These calculated values have been blurred a little, so none is exact.

When the Si1−xSnx (x = 0.125)/Si1−xGex (x = 0.25) heterojunction, strained to Si0.75Ge0.25 (001) is treated with approximate HSE06 + spin-orbit coupling, the valence band discontinuity ΔEv (positive if higher in the first layer) is 0.17 eV.
The value we adopt for the approximate HSE (-1/-2) double acceptor level below the conduction band of Cl on O's site next to Sr on Zr's site in monoclinic ZrO2 (P21/c) is 0.20 eV.
Our approximate HSE estimate of the ΔE_seg (bulk Si → interface) for Zn in place of Ge or Si at the interface of Ge on Si(110) (1.59×10¹⁴ per cm²) is -0.8 eV.
The approximate dielectric-dependent hybrid + spin-orbit coupling number for the conduction band discontinuity ΔEc (positive if higher in the second layer) of the β-(InxGa1−x)2O3 (x = 0.125)/β-(InxGa1−x)2O3 (x = 0.25) heterojunction, strained to β-In0.5Ga1.5O3 (001) is 0.18 eV.
